Estimates for ideal, clean interfaces

ML-r2SCAN+rVV10 gives Fd-3m HfW2(111) on Fm-3m Li3Sb(110) (remark: this method failed a lab check: work of separation) an interfacial work of separation of 2.29 J m⁻².
ML-r2SCAN+rVV10 predicts that Ni(110) on an As2Te3(100) substrate (remark: this method failed a lab check: work of separation) has an interfacial work of separation of 2.5 J m⁻².